Estimated by a model fitted to DFT

InN (11-20) grown on MgPSe₃ (0001)
functional: ML-estimated r²SCAN+rVV10
work of separation: 0.38 J/m^2

WC (10-11) grown on LaAsTe (100)
functional: ML-estimated r²SCAN+rVV10
remark: this method failed a lab check: work of separation
work of separation: 2.09 J/m^2

Ta₄AlC₃ (0001) grown on Cu₂CdGeTe₄ (103)
functional: ML-estimated r²SCAN+rVV10
remark: this method failed a lab check: work of separation
work of separation: 2.83 J/m^2

Cu (110) grown on NbSe₃ (001)
functional: ML-estimated r²SCAN+rVV10
work of separation: 1.65 J/m^2